| compound | symmetry | theory | conduction spin splitting coefficient α [eV Å] |
|---|---|---|---|
| C3H4KN3OS3 | P-1, #2 | ML-r²SCAN with spin–orbit coupling | 0.0000 |
| O5 Sc2 Sr2 | R-3m, #166 | ML-r²SCAN with spin–orbit coupling | 0.0000 |
| Ag1 Ba1 S1 Sc1 Te2 | Cmcm, #63 | ML-r²SCAN with spin–orbit coupling | 0.0000 |
| Cl1 Cu1 H3 N1 | I2_13, #199 | ML-r²SCAN with spin–orbit coupling | 0.0466 |
| As1 In7 P6 | R3, #146 | ML-r²SCAN with spin–orbit coupling | 0.0901 |
| Cs2 O1 | R-3m, #166 | ML-r²SCAN with spin–orbit coupling | 0.0000 |
| Ag1 Br6 Hg2 Na1 | Pm, #6 | ML-r²SCAN with spin–orbit coupling | 0.0934 |
| Cd1 Cl1 H1 Se1 | C2/m, #12 | ML-r²SCAN with spin–orbit coupling | 0.0000 |
| Cd6 O16 Se2 Ti1 Zn2 | P2_1, #4 | ML-r²SCAN with spin–orbit coupling | 0.0571 |
| NaKSrBr4 | Imma | ML-r²SCAN with spin–orbit coupling | 0.0000 |
| Fe2SnGeAs2Se2 | P-1 | ML-r²SCAN with spin–orbit coupling | 0.0002 |
| C3H5NaN4O3S | P2_1/c, #14 | ML-r²SCAN with spin–orbit coupling | 0.0000 |
| Pu2 Rb3 Te6 U1 | C2/m, #12 | ML-r²SCAN with spin–orbit coupling | 0.0000 |
| Mg4GeSi | P4/mmm | ML-r²SCAN with spin–orbit coupling | 0.0000 |
| O26 Sr10 V6 | P-3, #147 | ML-r²SCAN with spin–orbit coupling | 0.0000 |
| V6Cd11P3ClO33 | P-1 | ML-r²SCAN with spin–orbit coupling | 0.0000 |
| LiGa2Se3F | Cm | ML-r²SCAN with spin–orbit coupling | 0.1576 |
| As1 Na1 O7 P2 | P1, #1 | ML-r²SCAN with spin–orbit coupling | 0.1005 |
| As18 H16 Se2 | P2_1/c, #14 | ML-r²SCAN with spin–orbit coupling | 0.0000 |
| N4 Sr1 Th1 Zn3 | I4_1/a, #88 | ML-r²SCAN with spin–orbit coupling | 0.0000 |
| Be2 Cl5 Na1 | C2/m, #12 | ML-r²SCAN with spin–orbit coupling | 0.0000 |
| B1 O4 V1 | C2, #5 | ML-r²SCAN with spin–orbit coupling | 0.0539 |
| FrCsCl2 | R-3m | ML-r²SCAN with spin–orbit coupling | 0.0000 |
| I9 Na21 Nb2 O12 Ru1 | R-3m, #166 | ML-r²SCAN with spin–orbit coupling | 0.0000 |